Estimates for ideal, clean interfaces

Task: estimate the ML-estimated r²SCAN+rVV10 result for TiAl₃ (001) grown on Pd₃Sn (100).
Answer: work of separation 5.3 J/m²

Task: estimate the ML-estimated r²SCAN+rVV10 result for MoP₂ (111) grown on SiO₂ (100) (P4₃2₁2) (remark: this method failed a lab check: work of separation).
Answer: work of separation 1.69 J/m²

Q: What does ML-estimated r²SCAN+rVV10 give for Fd-3m C(100) on C2/m Y2Si2O7(110)?
A: The work of separation is 1.14 J/m².

Task: estimate the ML-estimated r²SCAN+rVV10 result for P4/mmm CuAu(110) on R-3c Al2O3(0001) (remark: this method failed a lab check: work of separation).
Answer: work of separation 1.11 J/m²

Q: What does ML-estimated r²SCAN+rVV10 give for PdCoO₂ (0001) grown on wurtzite CuI (0001)B (remark: this method failed a lab check: work of separation)?
A: The work of separation is 2.02 J/m².

Task: estimate the ML-estimated r²SCAN+rVV10 result for LaPt₂ (111) grown on Al₂TiO₅ (010) (remark: this method failed a lab check: work of separation).
Answer: work of separation 1.51 J/m²

Q: What does ML-estimated r²SCAN+rVV10 give for Ta₂C (0001) grown on LiCoO₂ (10-14) (remark: this method failed a lab check: work of separation)?
A: The work of separation is 3.85 J/m².

Q: What does ML-estimated r²SCAN+rVV10 give for TiAl (101) grown on MoN (11-20)?
A: The work of separation is 4.86 J/m².

Task: estimate the ML-estimated r²SCAN+rVV10 result for NiAl (110) grown on Nb (100).
Answer: work of separation 3.47 J/m²

Task: estimate the ML-estimated r²SCAN+rVV10 result for Fm-3m Ba2MgWO6(111) on P63/mmc WS2(0001).
Answer: work of separation 0.57 J/m²

Q: What does ML-estimated r²SCAN+rVV10 give for SrAg₅ (0001) grown on YCo₅ (10-10)?
A: The work of separation is 2.77 J/m².

Q: What does ML-estimated r²SCAN+rVV10 give for Fm-3m Rh2P(111) on P6222 NbSi2(10-11)?
A: The work of separation is 3.18 J/m².